Machine-learning estimates, not calculations

[ML-predicted HSE06] monoclinic hafnium oxide, migration of the I interstitial, 1+ charge state: migration barrier = 1.91 eV